Surrogate-model predictions

Task: estimate the ML-r²SCAN+rVV10 result for MnRbS5 (P21/m).
Answer: plasma frequency 1.0 eV

Task: estimate the ML-r²SCAN result for Sr3PtAg3 (C2/m).
Answer: plasma frequency 3.1 eV

Task: estimate the ML-r²SCAN result for Ba8PdSb2 (C2/m).
Answer: plasma frequency 1.2 eV

Task: estimate the ML-r²SCAN result for Nb3CoB7 (Cmcm).
Answer: plasma frequency 3.5 eV

Q: What does ML-r²SCAN give for GaRhMn (P6_3/mmc, No. 194)?
A: The plasma frequency is 5.3 eV.

Q: What does ML-r²SCAN give for IrRh2Ba2 (Immm, No. 71)?
A: The plasma frequency is 4.0 eV.

Task: estimate the ML-r²SCAN+rVV10 result for TiScSb (P4/nmm, No. 129).
Answer: plasma frequency 2.6 eV

Q: What does ML-r²SCAN give for SnPt2Ca (P6_3/mmc, No. 194)?
A: The plasma frequency is 5.7 eV.

Task: estimate the ML-r²SCAN result for HgRh2Mg2 (Cmcm, No. 63).
Answer: plasma frequency 4.2 eV

Q: What does ML-r²SCAN give for CoTa3C4 (Immm, No. 71)?
A: The plasma frequency is 3.2 eV.

Q: What does ML-r²SCAN give for PdRhV2 (P4/nmm, No. 129)?
A: The plasma frequency is 3.9 eV.

Task: estimate the ML-r²SCAN result for Fe2BaP2 (I4/mmm, No. 139).
Answer: plasma frequency 1.1 eV